Values estimated by a neural network for materials that may not exist.

Calculations on the (1 1 -1) surface of Li5Sc2Ga3S6O4 in P2/c with ML-RPBE yield a DFT (RPBE) adsorption energy for H* of 0.49 eV.